Estimated by a model fitted to DFT

compound & functional & remark & result \\
\hline
orthorhombic Ta$_5$B$_6$(111)/cubic ErAs(100) stack & surrogate r2SCAN+rVV10 & - & interface separation energy 2.28 J/m^2 \\
La(111)/Si$_2$N$_2$O(010) & surrogate r2SCAN+rVV10 & this method failed its lab check & work of interfacial separation per unit area 2.61 J/m^2 \\
cubic PrHg(110)/tetragonal NbPd$_3$(112) stack & surrogate r2SCAN+rVV10 & - & interface separation energy 2.83 J/m^2 \\
cubic Al(110)/cubic SrHg(111) stack & surrogate r2SCAN+rVV10 & - & interface separation energy 1.43 J/m^2 \\
P63mc PbI2(0001) [4H polytype] on I41/a BaMoO4(001) & surrogate r2SCAN+rVV10 & - & interface separation energy 0.25 J/m^2 \\
hexagonal Ti$_2$AlC(0001)/cubic YZn(100) stack & surrogate r2SCAN+rVV10 & - & interface separation energy 3.52 J/m^2 \\
hexagonal CdSe(11-20)/rhombohedral AgScO$_2$(01-12) stack & surrogate r2SCAN+rVV10 & - & interface separation energy 0.49 J/m^2 \\
hexagonal Ti$_2$AlC(0001)/cubic LaRh$_2$(110) stack & surrogate r2SCAN+rVV10 & - & interface separation energy 4.18 J/m^2 \\
monoclinic Hf$_2$Te(001)/hexagonal Ti$_2$AlN(0001) stack & surrogate r2SCAN+rVV10 & - & interface separation energy 2.64 J/m^2 \\
Pnnm CaCl2(100) on I-42d CuInS2(101) & surrogate r2SCAN+rVV10 & - & interface separation energy 0.51 J/m^2 \\
Fd-3m Ge(111) on R-3m KDyS2(0001) & surrogate r2SCAN+rVV10 & - & interface separation energy 0.33 J/m^2 \\
Nb(110)/NiSi(210) & surrogate r2SCAN+rVV10 & this method has passed no lab check, and failed one on pairs that react & work of interfacial separation per unit area 3.71 J/m^2 \\
cubic TmTl(100)/orthorhombic PtGe$_2$(010) stack & surrogate r2SCAN+rVV10 & - & interface separation energy 3.04 J/m^2 \\
hexagonal LaCu$_2$(0001)/tetragonal TaNi$_2$(112) stack & surrogate r2SCAN+rVV10 & - & interface separation energy 3.57 J/m^2 \\
trigonal Ni$_2$In$_3$(0001)/tetragonal CaWO$_4$(112) stack & surrogate r2SCAN+rVV10 & this method failed a lab check: work of separation & interface separation energy 0.61 J/m^2 \\
cubic CaO(100)/cubic LiCl(100) stack & surrogate r2SCAN+rVV10 & - & interface separation energy 0.35 J/m^2 \\
cubic Cu(110)/tetragonal Nb$_5$Si$_3$(101) stack & surrogate r2SCAN+rVV10 & - & interface separation energy 3.3 J/m^2 \\
Pm-3m VRh3(110) on Fm-3m TaC(100) & surrogate r2SCAN+rVV10 & - & interface separation energy 3.35 J/m^2 \\
hexagonal CrSb(10-10)/cubic SrPd$_2$(100) stack & surrogate r2SCAN+rVV10 & - & interface separation energy 1.93 J/m^2 \\
cubic Ir(110)/rhombohedral Bi$_4$Te$_3$(10-14) stack & surrogate r2SCAN+rVV10 & this method failed a lab check: work of separation & interface separation energy 2.74 J/m^2 \\
tetragonal Ti$_3$Ge(101)/tetragonal Ba$_3$SiO$_5$(110) stack & surrogate r2SCAN+rVV10 & this method failed a lab check: work of separation & interface separation energy 2.11 J/m^2 \\
tetragonal TiAl$_3$(001)/cubic CoSi(100) stack & surrogate r2SCAN+rVV10 & - & interface separation energy 3.57 J/m^2 \\
hexagonal Hf$_3$Al$_3$C$_5$(0001)/orthorhombic LaBO$_3$(011) stack & surrogate r2SCAN+rVV10 & this method failed a lab check: work of separation & interface separation energy 1.32 J/m^2 \\
orthorhombic BaAg$_2$(011)/cubic Al(110) stack & surrogate r2SCAN+rVV10 & - & interface separation energy 1.26 J/m^2 \\
Hf(0001)/Hf-terminated SrHfO$_3$(101) & surrogate r2SCAN+rVV10 & this method failed a lab check: a work of adhesion's change between two substrates & work of interfacial separation per unit area 1.98 J/m^2 \\
cubic NbC(100)/tetragonal Ta$_4$N$_5$(100) stack & surrogate r2SCAN+rVV10 & - & interface separation energy 2.2 J/m^2 \\
hexagonal ThNi$_2$(10-11)/hexagonal AlN(10-10) stack & surrogate r2SCAN+rVV10 & this method failed a lab check: work of separation & interface separation energy 2.79 J/m^2 \\
cubic Pt(110)/cubic NdCd(110) stack & surrogate r2SCAN+rVV10 & - & interface separation energy 4.64 J/m^2 \\
cubic NdCd(110)/rhombohedral TlBiTe$_2$(10-14) stack & surrogate r2SCAN+rVV10 & this method failed a lab check: work of separation & interface separation energy 1.51 J/m^2 \\
cubic AuZn(100)/tetragonal Mo$_2$B(101) stack & surrogate r2SCAN+rVV10 & - & interface separation energy 3.67 J/m^2 \\
cubic TbTe(100)/orthorhombic YSi(001) stack & surrogate r2SCAN+rVV10 & - & interface separation energy 1 J/m^2 \\
Fm-3m BaO(100) on Fm-3m SrF2(110) & surrogate r2SCAN+rVV10 & - & interface separation energy 0.92 J/m^2 \\